# Machine-learning estimates (not simulated directly)

Compound, Method, Remark, n-type Schottky barrier [eV]
Mo3Ga on diamond(111), ML-r2SCAN with HSE06 band edges, this method failed a lab check, 4.14
ZrOs on Ge(100), ML-r2SCAN with HSE06 band edges, this method failed a lab check, 0.38
MgB2 on In2AsP(001), ML-r2SCAN with HSE06 band edges, this method failed a lab check, -0.26
Ti3Pt5 on GaN(0001), ML-r2SCAN with HSE06 band edges, this method failed a lab check, 0.70
Y2C on BAs(001), ML-r2SCAN with HSE06 band edges, this method failed a lab check, 1.11
HfIr3 on ZnO(0001), ML-r2SCAN with HSE06 band edges, this method failed a lab check, -0.71
YTe on SiGe(100), ML-r2SCAN with HSE06 band edges, this method failed a lab check, 0.54
HfNi2Ga on AlGaAs2(110), ML-r2SCAN with HSE06 band edges, this method failed a lab check, 0.81
ScB2 on Ga2AsP(001), ML-r2SCAN with HSE06 band edges, this method failed a lab check, 0.79
Zr2Ni on diamond(110), ML-r2SCAN with HSE06 band edges, this method failed a lab check, 4.36
Nb3Sn on GaN(0001), ML-r2SCAN with HSE06 band edges, this method failed a lab check, 0.68
NbPd3 on Ga2AsP(001), ML-r2SCAN with HSE06 band edges, this method failed a lab check, 1.04
Nb2Se3 on Ge(111), ML-r2SCAN with HSE06 band edges, this method failed a lab check, 0.53
ScIr on AlN(10-10), ML-r2SCAN with HSE06 band edges, this method failed a lab check, 2.49
Mo2S3 on AlGaAs2(001), ML-r2SCAN with HSE06 band edges, this method failed a lab check, 1.08
Ni2Ga3 on CdTe(001), ML-r2SCAN with HSE06 band edges, this method failed a lab check, 0.36
Hf2Ga on diamond(110), ML-r2SCAN with HSE06 band edges, this method failed a lab check, 4.34
"ZrW2 on Si(110), with segregated In", ML-r2SCAN with HSE06 band edges, this method failed a lab check, 0.40
Ca2In on InGaP2(001), ML-r2SCAN with HSE06 band edges, this method failed a lab check, 0.48
Hf3Si2 on F-terminated diamond(001), ML-r2SCAN with HSE06 band edges, this method failed a lab check, 0.50
Hf3Rh5 on AlGaAs2(001), ML-r2SCAN with HSE06 band edges, this method failed a lab check, 0.86
ScSe on GaAs(001), ML-r2SCAN with HSE06 band edges, this method failed a lab check, 0.68
LuSi on ZnO(000-1), ML-r2SCAN with HSE06 band edges, this method failed a lab check, -0.10
LaPt2 on diamond(110), ML-r2SCAN with HSE06 band edges, this method failed a lab check, 4.01